In₀.₆₈₇₅Al₀.₁₂₅Ga₀.₁₈₇₅As–GaP heterointerface, pseudomorphic on In₀.₇₅Al₀.₂₅As(001)
functional: ML-HSE06 + SOC
remark: this method failed a lab check
conduction band offset Ec(GaP) − Ec(In₀.₆₈₇₅Al₀.₁₂₅Ga₀.₁₈₇₅As): 0.24 eV

Ga₂C (space group C2)
functional: ML-r2SCAN+rVV10
estimated band gap: 0.00 eV

Sr₄Se₃ (space group Pm)
functional: ML-r2SCAN+rVV10
bulk modulus K: 35.9 GPa

Hf₂Ga₃ contact to GaN(101̄0)
functional: ML-r2SCAN with HSE06 band edges
remark: this method failed a lab check
n-type SBH: 0.68 eV

K₄CdGa₁₂Sb₆P₄ (space group I4̄3m)
functional: ML-HSE
estimated band gap: 1.12 eV

ordered Sn₀.₅Ge₁.₅S₃ (space group P2₁), antisite Sn on the S sublattice
functional: ML-HSE
remark: further charges may be stable
(+/0) thermodynamic transition level above the valence band edge: 1.02 eV

amorphous Ge28Sb15As8Se49
functional: ML-r2SCAN with HSE06's shift
remark: a learned potential made the glass; this method failed a lab check
estimated Tauc gap: 0.99 eV

amorphous Ge-Te-S (23 at.% Te and 18 at.% S, balance Ge)
functional: ML-r2SCAN+rVV10
remark: a learned potential made the glass
mass density: 4.88 g/cm3

Mg₁₂TiGa₃Ni₄Ag₁₂ (space group P3m1)
functional: ML-r²SCAN
unscreened plasma frequency: 4.22 eV

ordered CuIn₀.₅Ga₀.₅O₂ (space group P3̄m1), I substituting for O
functional: ML-r2SCAN with HSE06 band edges
remark: further charges may be stable
(+/0) thermodynamic transition level above the valence band edge: 1.75 eV

amorphous C-W (3 at.% W, balance C, ρ = 3.450 g/cm³)
functional: ML-r2SCAN+rVV10
remark: a learned potential made the glass
energy of formation: 0.57 eV per atom

amorphous Hf-Sr-La-O (cation ratio Hf:Sr:La = 50:29:21)
functional: ML-r²SCAN
remark: a learned potential made the glass
total dielectric constant (electronic + ionic): 17.9

SrMoO₄(001)/Ta(110) interface
functional: ML-r2SCAN+rVV10 with HSE06 band edges
n-type SBH: 0.71 eV

VC(110)/Ta(110) interface
functional: ML-r2SCAN+rVV10
remark: this method failed a lab check
W_sep: 5.74 J m⁻²

Sc2Hg2Ir2Pd8Au (space group P1)
functional: ML-r²SCAN
unscreened plasma frequency: 3.24 eV

ordered Mg₀.₂₅Cd₀.₇₅Te (space group P4̄3m), Li substituting for Cd
functional: ML-DD-RSH-CAM
remark: further charges may be stable
acceptor ionization energy (0/-): 0.16 eV

Zn2BeO3 (space group Imm2), C on O's site, in the growth that favours it most
functional: ML-r2SCAN with HSE06 band edges
remark: further charges may be stable
formation energy (EF = Eg/2): 4.44 eV

MgScAlTe4 (space group P-1)
functional: ML-r²SCAN
shear modulus: 17.6 GPa

ScCrO3 (space group R3c)
functional: ML-HSE
estimated band gap: 4.59 eV

amorphous Al-Si-Sr-O (cation ratio Al:Si:Sr = 45:39:16)
functional: ML-r²SCAN
remark: a learned potential made the glass
ΔEf: -3.11 eV per atom

La₃NiInS₇ (space group P6₃), P substituting for S, in the growth limit that most favours this defect
functional: ML-r2SCAN+rVV10 with HSE06 band edges
remark: further charges may be stable
formation energy (EF = Eg/2): 1.71 eV

crystalline LaMoC2 on amorphous Al2O3
functional: ML-r²SCAN
remark: a learned potential made the glass; this method failed a lab check
effective work function (EWF): 3.48 eV

Ta with W in solid solution (800 K)
functional: ML-r²SCAN
free energy change per solute atom on segregation from the bulk to grain boundaries: -0.12 eV

Li₃PO₄(110)/TiAl(101) interface
functional: ML-r2SCAN+rVV10
remark: this method failed a lab check
W_sep: 0.61 J m⁻²